Calculated results with some random noise added

approximate r2SCAN predicts that interstitial S diffusion in BN (F-43m) (zinc-blende, charge 0) has a migration barrier (in all three dimensions) of 4.57 eV.